At the ML-r2SCAN level, BaAu2SnAl in P4/nmm, no. 129 shows an elastic constant C11 of 112 GPa. According to ML-r2SCAN, ScHf2Cu in I4/mmm has an elastic constant C11 of 171 GPa. At the ML-r2SCAN level, MgPd6Ba in P4/mmm shows an elastic constant C11 of 132 GPa. At the ML-r2SCAN level, RbAu4Zn4 in P-31m shows an elastic constant C11 of 97 GPa. At the ML-r2SCAN+rVV10 level, Ba3Y5Ti2Sn10 in P312 shows an elastic constant C11 of 106 GPa. At the ML-r2SCAN+rVV10 level, magnesium indium selenide in I-4, no. 82 shows an elastic constant C11 of 45 GPa. According to ML-r2SCAN, Ir3PdAu5 in C2/m, no. 12 has an elastic constant C11 of 295 GPa. According to ML-r2SCAN, CsEuP4O12 in P21 has an elastic constant C11 of 90 GPa. According to ML-r2SCAN+rVV10, La8TlSb3Ge4 in R-3m, no. 166 has an elastic constant C11 of 98 GPa. According to ML-r2SCAN, MgTiMoIr in F-43m, no. 216 has an elastic constant C11 of 287 GPa. According to ML-r2SCAN+rVV10, NiH17C23N11O7 in P-1, no. 2 has an elastic constant C11 of 35 GPa. According to ML-r2SCAN+U and HSE06, niobium(IV) pyrophosphate in Fdd2, no. 43 has an elastic constant C11 of 152 GPa. According to ML-r2SCAN, ScMgCu4Zn2 in P4/mmm, no. 123 has an elastic constant C11 of 191 GPa. At the ML-r2SCAN level, Sr2Al6ZnIn2P10 in Cm shows an elastic constant C11 of 125 GPa. According to ML-r2SCAN, Sr2FeCo3 in Fmmm has an elastic constant C11 of 104 GPa. According to ML-r2SCAN, Y6Zn2NiN4 in I4/mmm, no. 139 has an elastic constant C11 of 228 GPa. According to ML-r2SCAN, Y3Pt2Au in P-3m1, no. 164 has an elastic constant C11 of 160 GPa. At the ML-r2SCAN level, LaAl2PdAu2 in P3m1 shows an elastic constant C11 of 181 GPa. At the ML-r2SCAN+U level, CuCr3O8 in C2/m, no. 12 shows an elastic constant C11 of 124 GPa. According to ML-r2SCAN, Cr9Fe20Co4Pt3 in R-3m has an elastic constant C11 of 281 GPa. According to ML-r2SCAN, Ca3Y3Ge8 in Immm, no. 71 has an elastic constant C11 of 116 GPa. According to ML-r2SCAN, Li3AlMo2O6(AsO4)2 in P-1, no. 2 has an elastic constant C11 of 168 GPa. At the ML-r2SCAN level, Zr3Nb33Sb2C22 in P63mc, no. 186 shows an elastic constant C11 of 429 GPa. At the ML-r2SCAN level, TbMn6N6 in P6/mmm, no. 191 shows an elastic constant C11 of 309 GPa.